Machine-learning estimates, not calculations

[surrogate r2SCAN+rVV10] L21 Co2FeSi(111)/rhombohedral NaTmS2(0001) stack (remark: this method failed a lab check: work of separation): work of separation = 1.03 J m-2
[surrogate r2SCAN+rVV10] B2 HoRh(110)/fcc Pt(110) stack: work of separation = 4.5 J m-2
[surrogate r2SCAN+rVV10] P63/mmc V2AlC(0001) on P63/mmc Cd(0001): work of separation = 3.1 J m-2
[surrogate r2SCAN+rVV10] cubic Pd3Sn(100)/body-centered tetragonal In(110) stack: work of separation = 3.11 J m-2
[surrogate r2SCAN+rVV10] cubic YbHg(110)/cubic SrHg(100) stack: work of separation = 1.58 J m-2
[surrogate r2SCAN+rVV10] cubic YbHg(111)/cubic Pd3Sn(111) stack: work of separation = 2.27 J m-2
[surrogate r2SCAN+rVV10] R-3m PtTe(0001) on I-42d AgInS2(110) (remark: this method failed a lab check: work of separation): work of separation = 0.37 J m-2
[surrogate r2SCAN+rVV10] cubic TiW(100) [bcc (100)]/body-centered tetragonal In(110) stack: work of separation = 2.98 J m-2